Q: What does ML-r2SCAN meta-GGA give for Ba$_{2}$Pt$_{2}$Au in C2/c, no. 15?
A: The estimated band gap is 0.0 eV.

Task: estimate the ML-r2SCAN+rVV10 result for a film of Pm-3m BaMoO$_{3}$ (111) on R-3m Bi$_{2}$Se$_{3}$ (0001) (remark: this method failed a lab check).
Answer: work of separation 1.9 J/m²

Q: What does ML-r2SCAN meta-GGA give for BaLa2Zn4Te4S4 in P-1?
A: The electronic permittivity is 6.8.

Task: estimate the ML model of a learned potential result for amorphous Ge$_{8}$Sb$_{33}$Se$_{47}$Si$_{12}$.
Answer: density 4.6 g/cm³

Q: What does ML-PBEsol + spin-orbit coupling give for TiZnRu in Amm2, no. 38?
A: The resistivity at 300 K is 42 μΩ cm.

Q: What does ML-r2SCAN+U give for InGaSiF$_{6}$ in P3m1, no. 156?
A: The estimated band gap is 4.1 eV.

Task: estimate the ML-HSE06 + spin-orbit coupling result for a GaAs/Si$_{0.21875}$Ge$_{0.6875}$Sn$_{0.09375}$ heterostructure on GaAs(001) (remark: this method failed a lab check).
Answer: electron barrier from the first layer into the second 0.0 eV

Q: What does ML-r2SCAN meta-GGA give for Ru2PdAl4 in I4/mmm?
A: The plasma frequency is 4.2 eV.